Sn(100) on MoO<sub>2</sub>(100) | ML-r2SCAN+rVV10 | metal–substrate distance: 2.14 Å
Pb(111) on HfSiO<sub>4</sub>(101) | ML-r2SCAN+rVV10 | metal–substrate distance: 2.67 Å
Ga(010) on Pd<sub>2</sub>Si(0001) | ML-r2SCAN+rVV10 | metal–substrate distance: 1.73 Å
Na(110) on B-terminated ZrB<sub>2</sub>(0001) | ML-r2SCAN+rVV10 | metal–substrate distance: 2.04 Å